Formula	Space group	Case	Method	Valence band maximum below the vacuum level [eV]
Nb3Te5Cl7	P21/m	(100) surface, from the bulk band edges	ML-DFT-HSE06	5.73
CdTe₂	Pa-3	(110) surface, from the bulk band edges	ML-DFT-HSE06	5.08